According to ML-r2SCAN, the Tl₃O₃N (213̄1) surface (P6₃/m) has a valence band maximum below the vacuum level of 4.74 eV.

According to ML-r2SCAN, a dilute As solute in In (I4/mmm) has a solution enthalpy referenced to the pure solute element of 0.44 eV.

According to ML-r2SCAN, an YZn₁₂ contact to Ge(110) has an interface energy E_int of 0.75 J/m².

At the ML-r²SCAN+rVV10 level, Mn2Be2SiGeTe8 (C2) shows an effective mass of holes of 0.68 mₑ.

At the ML-r2SCAN level, the (001) surface of Co4Si3 (P21) shows an electron work function of 4.68 eV.

According to ML-r2SCAN, the Rb₂S₅ (110) surface (C2/m) has a valence band maximum below the vacuum level of 4.10 eV.

According to ML-r2SCAN, SrThO₃ (R3̄) has a shear modulus of 42.7 GPa.

At the ML-r²SCAN with HSE06's shift level, amorphous Zr56La26Ge12Hf6 oxide (remark: a learned potential made the glass; this method failed a lab check) shows an estimated band gap energy by the Tauc method of 5.25 eV.

According to ML-RPBE, the ordered In₀.₅Al₀.₅P (112) surface (P4̄m2) has a DFT-RPBE adsorption energy E_ads of N of 0.87 eV.

At the ML-r²SCAN+rVV10 with HSE06 band edges level, Sb(0001) on Sr-ended SrHfO3(010) (orthorhombic perovskite structure) shows a ΦBn of 3.81 eV.

According to ML-r2SCAN, Fe₀.₆₅Ta₀.₂B₀.₁₅ metallic glass (remark: a learned potential made the glass) has a gravimetric density of 10.24 g/cm3.

According to ML-HSE06 + spin-orbit coupling, In0.3125Al0.6875As/AlP on In0.25Al0.75As(001) (remark: this method failed a lab check) has a barrier height for electrons going from the first layer to the second layer of -0.63 eV.

According to ML-r2SCAN, Li₂CaZnAs₂ (P4̄m2) has an effective mass of holes of 0.42 mₑ.

According to ML-r2SCAN, Sr4ZrO6 (R-3c) (remark: without LO-TO splitting) has a highest-frequency Γ mode without LO–TO splitting of 618 cm-1.

At the ML-r²SCAN+rVV10 level, bilayer NiGa₂S₄ (remark: this method failed a lab check) shows a work of adhesion (Wad) of 0.271 J/m².

At the ML-HSE06 level, a Na-site vacancy in Na₂HgTe₂ (Ibam) (remark: further charges may be stable) shows an acceptor ionization energy (0/1−) of 0.19 eV.

According to an ML model of a dielectric-dependent hybrid + spin-orbit coupling, β-AlGaO3/β-In0.5Ga1.5O3 on β-Ga2O3(010) (remark: this method failed a lab check) has a barrier height for electrons going from the first layer to the second layer of -1.58 eV.

At the ML-r2SCAN level, Ga4Ni3Sb4Pd21 (C2/m) shows an estimated energy gap of 0.00 eV.

According to ML-HSE06 + spin-orbit coupling, the InₓGa₁₋ₓAs (x = 0.125)/AlAs₁₋ₓSbₓ (x = 0.375) interface, pseudomorphic on InP(001) (remark: this method failed a lab check) has a barrier height for holes going from the first layer to the second layer of 0.23 eV.

According to ML-r2SCAN, AgHo₂MgAu₄ (R3̄m) has a shear modulus of 22.9 GPa.

According to ML-r2SCAN, CsTi₂(PO₃H)₂(PO₄)H₂ (P2/c) has an electron effective mass of 9.0 mₑ.

According to ML-HSE06 + spin-orbit coupling, the In₀.₉₃₇₅Al₀.₀₆₂₅As₀.₈₇₅Sb₀.₁₂₅/Hg₀.₃₇₅Mg₀.₆₂₅Se₀.₈₁₂₅Te₀.₁₈₇₅ interface, pseudomorphic on InAs(110) (remark: this method failed a lab check) has a barrier height for electrons going from the first layer to the second layer of 0.39 eV.

According to ML-r2SCAN, CeInSb₂ (C222₁) has a shear modulus of 34.8 GPa.

At the ML-r2SCAN level, tungsten containing dissolved oxygen at 450 kelvin shows a GB segregation free energy of -3.15 eV.